compound & symmetry & case & functional & result \\
\hline
NaTh2Si6N11 & P4bm & (100) surface & ML-r2SCAN & ionization energy 4.77 eV \\
Zn3Co3Sn7PdAu2 & P-4m2 & - & ML-r2SCAN & plasma frequency 4.24 eV \\